# Neural-network predictions for known or invented materials

We ran ML-DFT-r2SCAN on Ti3Cu2Pt in P4/mmm and found that its C66 is 68 GPa.

When Sr5Ga3 in I4/mcm is calculated with ML-DFT-r2SCAN, the C66 is 18 GPa.

When PdCuZn2 in P4/mmm is calculated with ML-DFT-r2SCAN, the C66 is 67 GPa.

When Gd3Fe7P4 in C2/m is calculated with ML-DFT-r2SCAN, the C66 is 82 GPa.